Rough figures, taken from calculations and perturbed at random.

In the case of Sc on Ga's site next to a vacancy of N in wurtzite GaN (P63mc), the (0/+1) CTL above the VBM from approximate r2SCAN is 2.02 eV.
Property: unrelaxed Wad; system: largely disordered Zr3Ti on top of a-ZrO2, with 4.5 interfacial O atoms per nm² (remark: a learned potential made the glass); approximate r2SCAN value: about 4.0 J/m2.
Note that the approximate r2SCAN+rVV10 with HSE06 band edges valence band offset (BiVO4 relative to Bi4Si3O12) for orthorhombic BiVO4(010) grown on Bi4Si3O12(100) is about -0.52 eV.
The E(d = 4.54 Å) − E(nearest pair) for q = -2 (lowest found) that approximate r2SCAN assigns to C on N's site next to Mg on Ga's site in wurtzite GaN (P63mc) is -0.88 eV.
